Task: estimate the ML-r²SCAN+rVV10 result for cubic Rb<sub>3</sub>AuO(110) deposited on high-temperature BaSiO<sub>3</sub>(001) (remark: this method failed a lab check).
Answer: separation work 0.6 J m⁻²

Task: estimate the ML-HSE06 + spin-orbit coupling result for In<sub>0.4375</sub>Ga<sub>0.5625</sub>As/In<sub>0.75</sub>Al<sub>0.25</sub>P on InP(001) (remark: this method failed a lab check).
Answer: valence band lineup (In<sub>0.4375</sub>Ga<sub>0.5625</sub>As measured from In<sub>0.75</sub>Al<sub>0.25</sub>P) 0.5 eV